Estimates, from a fitted model

For each compound: ML-estimated highest Γ-point phonon frequency [cm⁻¹]; ML-estimated enthalpy of formation ΔH_f [eV/atom]
K₃AsSe₄ = 292 -0.9
VAg₃O₈ = 822 -0.63
Rb₂H₄C₇S₂N₅ = 3388 -0.01
HfGe₀.₂Sn₀.₈Te₄ = 206 -0.59
MgGe₂ = 268 -0.12
Hf₃H₂N₄O = 1909 -1.7
P63/mmc Ta4FeS8 = 417 -1.2
Sr₂Fe₀.₄Ni₀.₆TeO₆ = 756 -2.3
Fm3̄m Ba₂O₆SZn = 966 -2.5
Zr₃SrTe₆Br₂Cl₃₆ = 376 -1.2
Ir₀.₉₁Se₀.₆Te₁.₄ = 217 -0.33
Mg2MnF6 = 528 -3.6
HoH₆₆ = 3902 0.06
KAs₃ = 316 -0.25
TiNa₂H₆ = 1760 -0.29
PtMo₃O₇ = 820 -1.7
P2₁/c GeCo₂C₈O₈Cl₂ = 1987 -0.76
Pd₂GeS₄ = 458 -0.41
Sm₂GeNiO₆ = 718 -2.8
BBaS₃ = 956 -1.4
CdCuBr₄ = 240 -0.78
Pb₃Se₄ = 159 -0.37
ZnSc2O4 = 663 -3.3
FeSb = 255 -0.08
P6mm AlCN = 1463 -0.68
Pr₀.₉₂₁₂Nd₀.₀₅₈₈As₀.₈₁Te₁.₂₁ = 203 -1.4
NiK₂I₄ = 227 -1.0
Hf₀.₉Zr₀.₁Si = 427 -0.9
Ni₄Hf₃Sb₄ = 234 -0.65
IrMoS4 = 459 -0.60
Fe₄Cr₃NiO₁₂ = 691 -1.9
GeCs4 = 124 -0.17